## Al0.375Ga0.625As0.625P0.375/Zn0.75Mg0.25Se0.9375Te0.0625 heterostructure grown on GaAs(001)
ML-HSE06+SOC results
remark: this method failed a lab check
valence band offset E_v(Al0.375Ga0.625As0.625P0.375) − E_v(Zn0.75Mg0.25Se0.9375Te0.0625): 0.6 eV

## In0.625Al0.375As0.625Sb0.375/GaSb on In0.3Ga0.7As(110)
ML-HSE06+SOC results
remark: this method failed a lab check
valence band offset E_v(In0.625Al0.375As0.625Sb0.375) − E_v(GaSb): -0.5 eV

## GaAs0.5Sb0.5/In0.75Al0.25P heterostructure grown on In0.875Al0.125As(001)
ML-HSE06+SOC results
remark: this method failed a lab check
valence band offset E_v(GaAs0.5Sb0.5) − E_v(In0.75Al0.25P): 0.8 eV

## In0.8125Al0.1875P/In0.0625Ga0.9375As0.25Sb0.75 heterostructure grown on In0.375Al0.625Sb(001)
ML-HSE06+SOC results
remark: this method failed a lab check
valence band offset E_v(In0.8125Al0.1875P) − E_v(In0.0625Ga0.9375As0.25Sb0.75): -0.7 eV

## In0.8125Ga0.1875As/AlSb heterostructure grown on Ge(110)
ML-HSE06+SOC results
remark: this method failed a lab check
valence band offset E_v(In0.8125Ga0.1875As) − E_v(AlSb): -0.4 eV

## In0.1875Al0.3125Ga0.5As/In0.1875Al0.8125P0.875Sb0.125 heterostructure grown on AlAs0.375P0.625(001)
ML-HSE06+SOC results
remark: this method failed a lab check
valence band offset E_v(In0.1875Al0.3125Ga0.5As) − E_v(In0.1875Al0.8125P0.875Sb0.125): 0.5 eV

## Al0.625Ga0.375As0.6875P0.3125/In0.3125Al0.6875P heterostructure grown on GaAs(001)
ML-HSE06+SOC results
remark: this method failed a lab check
valence band offset E_v(Al0.625Ga0.375As0.6875P0.3125) − E_v(In0.3125Al0.6875P): 0.4 eV

## In0.375Ga0.625As/In0.5Al0.5P heterostructure grown on InP(110)
ML-HSE06+SOC results
remark: this method failed a lab check
valence band offset E_v(In0.375Ga0.625As) − E_v(In0.5Al0.5P): 0.6 eV

## AlP0.625Sb0.375/Si heterostructure grown on Si(001)
ML-HSE06+SOC results
remark: this method failed a lab check
valence band offset E_v(AlP0.625Sb0.375) − E_v(Si): 0.5 eV

## In0.5Ga0.5P/In0.6875Al0.3125As0.6875P0.3125 heterostructure grown on GaAs(001)
ML-HSE06+SOC results
remark: this method failed a lab check
valence band offset E_v(In0.5Ga0.5P) − E_v(In0.6875Al0.3125As0.6875P0.3125): -0.4 eV

## ZnSe0.25Te0.75/In0.875Ga0.125Sb heterostructure grown on GaSb(001)
ML-HSE06+SOC results
remark: this method failed a lab check
valence band offset E_v(ZnSe0.25Te0.75) − E_v(In0.875Ga0.125Sb): -1.0 eV

## AlAs0.625Sb0.375/In0.5Ga0.5As0.1875P0.8125 heterostructure grown on GaAs(001)
ML-HSE06+SOC results
remark: this method failed a lab check
valence band offset E_v(AlAs0.625Sb0.375) − E_v(In0.5Ga0.5As0.1875P0.8125): 0.5 eV